| formula | functional | remark | result |
|---|---|---|---|
| GaSb/In<sub>0.0625</sub>Al<sub>0.9375</sub>As heterojunction (substrate: GaAs(110)) | ML-HSE06 with spin–orbit coupling | this method failed a lab check | electron barrier from the first layer into the second 0.14 eV |
| AlInN<sub>2</sub>(010) [wurtzite (10-10)] covered by Ge<sub>4</sub>As<sub>2</sub>Te<sub>7</sub>(0001) | ML-r2SCAN+rVV10 | this method failed a lab check | work of separation 0.75 J/m² |
| β-Al<sub>0.5</sub>Ga<sub>1.5</sub>O<sub>3</sub>/β-Al<sub>0.5</sub>In<sub>0.5</sub>GaO<sub>3</sub> heterojunction (substrate: β-AlGaO<sub>3</sub>(010)) | an ML model of a dielectric-dependent hybrid with spin–orbit coupling | this method failed a lab check | electron barrier from the first layer into the second -0.71 eV |
| a-SiO<sub>2</sub>–Co<sub>3</sub>Cu interface | ML-DFT-r2SCAN | a learned potential made the glass; this method failed a lab check | effective work function 4.11 eV |